Machine-learned estimates follow: all values approximate what the named method would give, and none is a calculation or measurement. Some random noise has been added.

For the Pt(111)/CaF2(111) (fluorite structure) junction incorporating 5.6 atoms of B per square nanometre (remark: not checked against measurements), the impurity-modified work of separation expected from ML-predicted r2SCAN is 0.6 J/m2.
We report the ML-predicted r2SCAN relaxed work of separation for the Re(0001)/wolframite-type MgWO4(-111) stack with 1.2e15 atoms/cm² of F between the layers (remark: not checked against measurements) as about 0.3 J/m2.
Result for substitutional F on the Ge site immediately neighbouring one N atom in an interstitial position in SiGe, ML-predicted HSE06 level, pair binding energy (neutral charge states, negative if unbound): about 3.3 eV.
The relaxed interfacial work of separation obtained with ML-predicted r2SCAN+rVV10 for TaN(110) (rock salt structure) coated with Co(0001), with H at an areal density of 12.9 nm^-2 at the boundary (remark: this method has passed no lab check, and failed one on pairs that react) is 2.5 J/m2.
If ML-predicted r2SCAN is used for one O atom in an interstitial position at the Na/Ge(110) interface (remark: an idealized interface), the resulting segregation energy per atom (most stable interface position minus a position inside the semiconductor) is about -2.3 eV.
The table lists the ML-predicted HSE06 neutral complex binding energy for the first-neighbour pair formed by Be on the Si sublattice and interstitial Nb in 4H-SiC as about 6.4 eV.
ML-predicted r2SCAN+rVV10 puts the relaxed work of separation (impurity left on the energetically preferred surface) for the Hf(0001)/Hf-ended HfB2(0001) (aluminium diboride structure) interface with 11.8 C atoms per square nanometre (remark: this method has passed no lab check, and failed one on pairs that react) at about 5.3 J/m2.
Estimated minimum segregation energy (interface minus semiconductor interior, at the most favourable site) for an extra Mo atom between lattice sites at the boundary between Si(110) and a film of Er3Si5 (AlB2 type with ordered vacancies) (remark: an idealized interface) (ML-predicted r2SCAN): -1.7 eV.
Next is the defect in germanium made by adding one Ru atom in an interstitial position to a vacancy with three B on neighbouring lattice sites, where ML-predicted HSE06 puts the sequential binding energy (energy with which the preformed neutral cluster holds one further neutral interstitial) at about 3.97 eV.
Going by ML-predicted HSE06, the total binding energy (neutral cluster relative to all its separate neutral parts, positive if bound) for a vacancy decorated with one As and two Te on adjacent substitutional sites in germanium should be about 6.4 eV.
Estimated neutral-state binding energy for the nearest-neighbour pair of an extra Au atom between lattice sites and substitutional vanadium on the Si site in SiGe, ordered as zinc blende (the real alloy is random) (ML-predicted HSE06): 1.3 eV.
